Approximate values: calculated results with some random noise added.

The approximate HSE06 + SOC functional places the shift of the electron barrier for the As-on-Si defect in atomic layer 4 (site 1, next to 4 Si atoms) of the Si/amorphous Ti0.33Si0.67 junction, sample 3 at -1.0 eV.
In the approximate r²SCAN (VASP, relaxed) description of the P-on-Si defect in atomic layer 2 (site 4, next to 4 Si atoms) of the Si/amorphous Pt0.50Si0.50 junction, sample 2, the shift of the electron barrier is -0.3 eV.
With the approximate r²SCAN (Ansatz, unrelaxed) functional, the shift of the electron barrier for the B-on-Si defect in atomic layer 3 (site 4, next to 4 Si atoms) of the Si/amorphous Ti0.33Si0.67 junction, sample 4 works out to 0.73 eV.
Approximate HSE06 + SOC | the B-on-Si defect in atomic layer 5 (site 2, next to 4 Si atoms) of the Si/amorphous Ti0.50Si0.50 junction, sample 5 | shift of the electron barrier | about 1.03 eV
Within the approximate r²SCAN (VASP, unrelaxed) approximation, the shift of the electron barrier for As for Ge in the film (site 3, with 1 Ti and 3 Ge as neighbours) at a contact of amorphous Ti0.50(Si,Ge)0.50 on Si0.5Ge0.5, sample 11 takes the value -0.15 eV.
Result for sample 4 of the a-Ti0.33(Si,Ge)0.67/Si0.5Ge0.5 contact stack with P in place of Ge in the film (site 4, coordination shell of 2 Ti, 3 Ge and 1 Si), approximate HSE06 + SOC level, shift of the electron barrier: -0.03 eV.
The shift of the electron barrier obtained with approximate r²SCAN (VASP, relaxed) for the Sn-on-Si defect in atomic layer 3 (site 3, next to 4 Si atoms) of the Si/amorphous Co0.50Si0.50 junction, sample 2 is about 0.08 eV.
The approximate r²SCAN (VASP, relaxed, spin orbit: False) number for the shift of the electron barrier of sample 2 of Si0.5Ge0.5 contacted by amorphous Ti0.50(Si,Ge)0.50 with the Si atom at site 1 of plane 3 (adjacent to 2 Ge and 2 Si) replaced by Sb is about -0.37 eV.
The approximate HSE06 + SOC prediction for the shift of the electron barrier of the In-on-Si defect in atomic layer 2 (site 1, next to 4 Si atoms) of the Si/amorphous Ti0.50Si0.50 junction, sample 17 is about 0.3 eV.
In the approximate r²SCAN (Ansatz, unrelaxed) description of sample 4 of Si0.5Ge0.5 contacted by amorphous Ti0.33(Si,Ge)0.67 with the Si atom at site 2 of plane 3 (adjacent to 1 Ge and 3 Si) replaced by S, the shift of the electron barrier is about -0.12 eV.
